Compound & Symmetry & Functional & Remark & Predicted Eg^dir [eV] \\
\hline
YCuF5 & Immm, orthorhombic & ML-HSE06 & - & 4.96 \\
Cd2SrO3 & Cmc21 & ML-HSE06 & - & 2.12 \\
Ga9Tb7O24 & Pmna, orthorhombic & ML-HSE06 & 4f levels left out & 5.13 \\
BiNa2SbTe4 & P-1, triclinic & ML-r2SCAN & - & 1.21 \\